Surrogate-model predictions

Q: What does ML-predicted r2SCAN+rVV10 give for orthorhombic IrGe(101)/orthorhombic Ru₄Si₃(001)?
A: The work of separation is 3.36 J m⁻².

Q: What does ML-predicted r2SCAN+rVV10 give for rhombohedral NaN₃(011̄2)/hexagonal MoSe₂(0001)?
A: The work of separation is 0.24 J m⁻².

Task: estimate the ML-predicted r2SCAN+rVV10 result for a Pt(111) coating on Mo-terminated Mo₃Si(001) (remark: this method has passed no lab check, and failed one on pairs that react).
Answer: work of separation 4.55 J m⁻²

Q: What does ML-predicted r2SCAN+rVV10 give for orthorhombic BaBr₂(101)/trigonal Pr₂O₂S(011̄1)?
A: The work of separation is 0.45 J m⁻².